Crystal  Space group  System  Method  Remark  Result
ZrTa5Ti6Mo3W15  Pmmm  -  ML-r2SCAN meta-GGA  -  estimated band gap 0.00 eV
amorphous Ta56Si44 oxynitride with 8% N  -  -  ML-r2SCAN meta-GGA  a learned potential made the glass  formation energy -2.75 eV/atom
Na2Zn5Sn  Cmcm  -  ML-r2SCAN meta-GGA  -  bulk modulus 44.4 GPa
LiTaO3(10−10)/RuAl(110) interface  -  -  ML-r2SCAN+rVV10 with HSE06 band edges  -  electron barrier 1.41 eV
Y2C2Te  C2/m  -  ML-PBEsol+SOC  -  resistivity at 300 K 48 μΩ cm
CsNa2IBr2  P2_1/m  -  ML-HSE06 hybrid DFT  -  estimated band gap 4.87 eV
Hf  P6_3/mmc  dilute Se impurity  ML-r2SCAN meta-GGA  -  heat of solution from its element -0.31 eV
ordered MgTe0.75Se0.25  I-42m  -  ML-HSE06, on the structure from r2SCAN+rVV10  -  electronic permittivity in HSE06 4.82
BaMg4Sn3F16  P4mm  -  ML-rev-vdW-DF2  -  formation energy -3.19 eV per atom
RbBSe3  P2_1/c  bromine dopant on a selenium site  ML-r2SCAN+rVV10 with HSE06 band edges  further charges may be stable  transition level above valence band (+1/0) 0.89 eV
HfAl(110) surface  Pm-3m  -  ML-RPBE  -  adsorption energy of H by RPBE -0.57 eV
YRhAsO(111) surface  P4/nmm  -  ML-r2SCAN meta-GGA  -  surface energy 0.99 J/m²
YHf2N3  P63/mmc  -  ML-r2SCAN meta-GGA  -  bulk modulus 234 GPa
interface of InGaAs (In content 12.5%) with AlGaAs (Al content 93.75%) (substrate: GaAs(001))  -  -  ML-HSE06+SOC  this method failed a lab check  hole barrier from the first layer into the second 0.60 eV
Mo3S4/β-Ga2O3(001) interface  -  -  ML-r2SCAN with HSE06 band edges  this method failed a lab check  electron barrier 0.75 eV
Ag2(O2)F3  P-1  -  ML-r2SCAN meta-GGA  -  plasma frequency 0.90 eV
Cd3Si on a-Al2O3  -  -  ML-r2SCAN meta-GGA  a learned potential made the glass  unrelaxed work of separation 0.73 J/m²
Sn(102) surface  P4_32_12  -  ML-r2SCAN meta-GGA  -  ionization potential 4.56 eV
CsPbCrCl6  P312  -  ML-r2SCAN+U+rVV10 and HSE06  -  static dielectric constant 6.9
Na21Y2Nb7S31(010) surface  Pnnm  -  ML-r2SCAN meta-GGA  -  ionization potential 4.82 eV
PUIrS3(011) surface  Cmcm  -  ML-r2SCAN meta-GGA  -  work function 5.31 eV
Y2Ti2O7(110) (Fd-3m) covered by Nb(110) (Im-3m)  -  -  ML-r2SCAN+rVV10 with HSE06 band edges  this method failed a lab check  electron barrier 0.52 eV
RhW on a-ZrO2  -  -  ML-r2SCAN meta-GGA  a learned potential made the glass  unrelaxed work of separation 2.54 J/m²
ordered Ga0.75Al1.25S3  R3  temperature: 300  ML-r2SCAN meta-GGA  -  mean lattice thermal conductivity with one isotope of each element at 300 K by the Boltzmann equation in r2SCAN 5.9 W/(m K)